Cmcm BaPd(010) on Fm-3m NbC(100) was studied in ML-r2SCAN+rVV10 (remark: this method failed a lab check), where its work of separation equals 1.01 J/m².

Within ML-r2SCAN+rVV10, the SrMg₂Sb₂ (0001)/BaWO₄ (001) interface (remark: this method failed a lab check) is found to have a work of separation of 0.75 J/m².

Within ML-r2SCAN+rVV10, the Sb₂TeSe₂ (0001)/BeSiN₂ (010) interface (remark: this method failed a lab check) is found to have a work of separation of 0.38 J/m².

the Pr (0001)/Ta₄N₅ (001) interface was studied in ML-r2SCAN+rVV10 (remark: this method failed a lab check), where its work of separation equals 2.46 J/m².

P42/mnm MgF2(101) on I4/mmm Bi2O2Te(101) was studied in ML-r2SCAN+rVV10 (remark: this method failed a lab check), where its work of separation equals 0.31 J/m².

Within ML-r2SCAN+rVV10, Fm-3m SrF2(110) on P-6m2 WC(10-10) (remark: this method failed a lab check) is found to have a work of separation of 0.41 J/m².

Within ML-r2SCAN+rVV10, the ZnTe (100)/Mg₂NF (001) interface (remark: this method failed a lab check) is found to have a work of separation of 0.82 J/m².

Within ML-r2SCAN+rVV10, the tetragonal GeO₂ (110)/CoSi (100) interface (remark: this method failed a lab check) is found to have a work of separation of 1.32 J/m².

the TaS₂ (0001)/MoP (0001) interface was studied in ML-r2SCAN+rVV10 (remark: this method failed a lab check), where its work of separation equals 2.96 J/m².

Within ML-r2SCAN+rVV10, the LaMg (111)/Pm (0001) interface (remark: this method failed a lab check) is found to have a work of separation of 1.80 J/m².

Within ML-r2SCAN+rVV10, P63/mmc NiSb(0001) on Pna21 CdP2(100) (remark: this method failed a lab check) is found to have a work of separation of 1.92 J/m².

Within ML-r2SCAN+rVV10, the Sr₂ZnN₂ (001)/hexagonal ZnS (0001)A [4H polytype] interface (remark: this method failed a lab check) is found to have a work of separation of 0.92 J/m².

P63/mmc Ti2AlN(0001) on Pnma Ca2Ge(001) was studied in ML-r2SCAN+rVV10 (remark: this method failed a lab check), where its work of separation equals 2.13 J/m².

the LiCl (100)/CaMg₂Sb₂ (10-11) interface was studied in ML-r2SCAN+rVV10 (remark: this method failed a lab check), where its work of separation equals 0.32 J/m².

Within ML-r2SCAN+rVV10, the SrCN₂ (11-20)/MgMoO₄ (110) interface (remark: this method failed a lab check) is found to have a work of separation of 0.70 J/m².

the Li₂S (110)/Pd₄S (100) interface was studied in ML-r2SCAN+rVV10 (remark: this method failed a lab check), where its work of separation equals 1.73 J/m².

the CaO₂H₂ (0001)/ScAl₃C₃ (0001) interface was studied in ML-r2SCAN+rVV10 (remark: this method failed a lab check), where its work of separation equals 1.41 J/m².

the Sr₂In₂O₅ (100)/SrNb₂O₆ (010) interface was studied in ML-r2SCAN+rVV10 (remark: this method failed a lab check), where its work of separation equals 1.77 J/m².

Within ML-r2SCAN+rVV10, P-3m1 Rb2PtC2(10-10) on Cmcm ZrSi2(021) (remark: this method failed a lab check) is found to have a work of separation of 0.49 J/m².

the CdCN₂ (01-12)/SnO₂ (100) interface was studied in ML-r2SCAN+rVV10 (remark: this method failed a lab check), where its work of separation equals 0.82 J/m².

the Al (111)/AgAlS₂ (101) interface was studied in ML-r2SCAN+rVV10 (remark: this method failed a lab check), where its work of separation equals 0.98 J/m².

the YNi₂ (110)/HfTe₃ (001) interface was studied in ML-r2SCAN+rVV10 (remark: this method failed a lab check), where its work of separation equals 2.03 J/m².

Within ML-r2SCAN+rVV10, I41/a BaAu2O4(112) on R-3m Sb(0001), fit 2 (remark: this method failed a lab check) is found to have a work of separation of 1.83 J/m².

Within ML-r2SCAN+rVV10, the Ti₂O (0001)/Lu₂WO₆ (001) interface, coincidence cell 4 (remark: this method failed a lab check) is found to have a work of separation of 3.50 J/m².